{"compound": "Dy4B6O15", "space_group": "C2/c", "method": "ML-DFT (r2SCAN)", "CBM effective mass [m0]": 2.25}
{"compound": "trigonal KHgRhF6", "space_group": "P312", "method": "ML-DFT (r2SCAN)", "CBM effective mass [m0]": 1.03}
{"compound": "rhombohedral Zr2Ru3SbAs", "space_group": "R3m", "method": "ML-r²SCAN+rVV10", "CBM effective mass [m0]": 1.15}
{"compound": "K2BaSb2O7", "space_group": "P3m1", "method": "ML-DFT (r2SCAN)", "CBM effective mass [m0]": 0.37}
{"compound": "monoclinic CuBe(CN2)2", "space_group": "P21/m", "method": "ML-DFT (r2SCAN)", "CBM effective mass [m0]": 3.0}
{"compound": "orthorhombic Ag2GeSe2Te", "space_group": "Cmc21", "method": "ML-r²SCAN+rVV10", "CBM effective mass [m0]": 0.089}
{"compound": "orthorhombic K2Be3Se4", "space_group": "Ibam", "method": "ML-DFT (r2SCAN)", "CBM effective mass [m0]": 0.52}
{"compound": "trigonal NdMgGaO6", "space_group": "P-31c", "method": "ML-DFT (r2SCAN)", "CBM effective mass [m0]": 2.03}
{"compound": "triclinic C10H11ClN2O2S", "space_group": "P-1", "method": "ML-r²SCAN+rVV10", "CBM effective mass [m0]": 6.8}
{"compound": "monoclinic RbTlAg2Cl6", "space_group": "Cm", "method": "ML-r²SCAN+rVV10", "CBM effective mass [m0]": 0.55}
{"compound": "orthorhombic La2CoO4", "space_group": "Cmce", "method": "ML-r²SCAN+U", "CBM effective mass [m0]": 1.05}
{"compound": "orthorhombic Ba2TiSi3GeN8", "space_group": "Cmc21", "system": "carriers: electrons", "method": "ML-HSE06 with spin-orbit coupling where it matters, over all directions", "CBM effective mass [m0]": 1.69}
{"compound": "monoclinic La2HgO4", "space_group": "C2/m", "method": "ML-r²SCAN+rVV10", "CBM effective mass [m0]": 1.24}
{"compound": "Ra2InSbO6", "space_group": "Fm-3m", "method": "ML-DFT (r2SCAN)", "CBM effective mass [m0]": 0.169}
{"compound": "Mn3SiO8", "space_group": "Pmc21", "method": "ML-r²SCAN+U", "CBM effective mass [m0]": 2.25}
{"compound": "triclinic H26C19Br3N7O12", "space_group": "P-1", "method": "ML-r²SCAN+rVV10", "CBM effective mass [m0]": 12.6}